Surrogate-model predictions

[ML-estimated HSE06] GaAs, B-La pair (B(Ga)–La(Ga)): binding energy (positive if they attract) (B_Ga(0) + La_Ga(0) → B_Ga–La_Ga(0)) = 0.28 eV
[ML-HSE06] monoclinic HfO₂ [P2₁/c], Cu-I pair (Cu(Hf)–I(O)): binding energy (positive if they attract) (Cu_Hf(-1) + I_O(+1) → Cu_Hf–I_O(0)) = 2.76 eV
[ML-predicted HSE06] β-Si₃N₄, Fe-H pair (Fe(Si)–Hᵢ): binding energy (positive if they attract) (between neutral defects) = 3.91 eV
[surrogate HSE06] monoclinic ZrO₂ [P2₁/c], Cl-Nb pair (Cl(O)–Nb(Zr)): binding energy (positive if they attract) (between neutral defects) = 1.07 eV
[ML-HSE06] zincblende BN, Ca-S pair (Ca(B)–S(N)): binding energy (positive if they attract) (Ca_B(+1) + S_N(+1) → Ca_B–S_N(+2)) = 0.19 eV
[ML-predicted HSE06] bixbyite In₂O₃, K-Si pair (K(In)–Si(In)): binding energy (positive if they attract) (Fermi level at the host's own trapped hole's level) = 0.89 eV
[ML-predicted HSE06] 4H-SiC, Mo-Cl pair (Mo(Si)–Clᵢ): binding energy (positive if they attract) (Mo_Si(-1) + Cl_i(-1) → Mo_Si–Cl_i(-2)) = 0.69 eV
[estimated HSE06] tetragonal SrTiO₃ [I4/mcm], Ga-Fe pair (Ga(Sr)–Feᵢ): binding energy (positive if they attract) (Ga_Sr(0) + Fe_i(+1) → Ga_Sr–Fe_i(+1)) = 0.61 eV